Learned estimates of DFT results for known or invented materials.

With ML-HSE, we obtain for KNaPtSn (Amm2) a predicted energy band gap of 0.00 eV.
With ML-r²SCAN+rVV10, we obtain for a neutral vacancy on the phosphorus sublattice in AsPS₃ (P2₁/c, #14) (P-rich) a ΔEf of 1.62 eV.
Calculations on monolayer WSSe (S side down) contacted by TiTe₂ with ML-r²SCAN+rVV10 with HSE06 band edges (remark: this method failed a lab check) yield an electron barrier height of 0.96 eV.
With ML-r²SCAN, we obtain for Nb₅Ni₃S₄ (C2/m, #12) a bulk modulus B of 144 GPa.
With ML-r²SCAN, we obtain for Bi₃PSe₃ (R3m, #160) a bulk modulus B of 26.9 GPa.
Calculations on an amorphous SiO₂/HfO₂ gate stack with 75% Th–25% Nd oxide dipole layer with ML-r²SCAN (remark: a learned potential made the glass; this method failed a lab check; the HfO2 is largely crystalline) yield a Vth shift of -0.428 V.
Calculations on amorphous S21Ga7Te72 with ML-r²SCAN+rVV10 (remark: a learned potential made the glass) yield a density of 5.17 g/cm3.
With ML-HSE06 with spin–orbit coupling, we obtain for the In₀.₁₈₇₅Al₀.₆₂₅Ga₀.₁₈₇₅As–In₀.₁₈₇₅Al₀.₂₅Ga₀.₅₆₂₅As₀.₈₇₅Sb₀.₁₂₅ heterointerface on a (001) InP substrate (remark: this method failed a lab check) an electron barrier from the first layer into the second layer of -0.35 eV.
With ML-HSE06 with spin–orbit coupling, we obtain for the Si₁₋ₓGeₓ (x = 0.84375)–Ge₁₋ₓSnₓ (x = 0.09375) heterointerface on a (001) Si substrate (remark: this method failed a lab check) a hole barrier from the first layer into the second layer of -0.38 eV.
Calculations on the (210) surface of CaYSc2Al4Au9 (P4/mbm) with ML-r²SCAN yield a surface energy γ of 1.15 J m⁻².
Calculations on Br₈Co₂K₃Li (P1̄, #2) with ML-r²SCAN+U+rVV10 yield a hole effective mass mh* of 7.8 m0.
With ML-r²SCAN+rVV10, we obtain for Zr2Ag6Hg3Ge3Se16 (R-3) (remark: without LO-TO splitting) a top zone-centre optical mode of 296 cm-1.
With ML-r²SCAN, we obtain for B₆Nb₂Sc (P6/mmm, #191) a bare plasma frequency ωpl of 6.14 eV.
Calculations on Na₂O₇W₂ (P1̄, #2) with ML-HSE yield an ion-clamped dielectric constant of 3.22.
With ML-r²SCAN, we obtain for the (011̄2) Os₃RhY₂ surface (R3̄m, #166) a workfunction of 3.75 eV.
Calculations on a Tb/4H-SiC(0001) stack with ML-r²SCAN with HSE06 band edges (remark: this method failed a lab check; 4f levels left out) yield an electron barrier height of 1.13 eV.